Estimated by a model fitted to DFT

When LaPd3(100) [Pm-3m]/CuGaO2(01-12) [R-3m] is calculated with ML-estimated r²SCAN+rVV10 (remark: this method failed a lab check: work of separation), the ideal work of separation is 1.64 J/m2.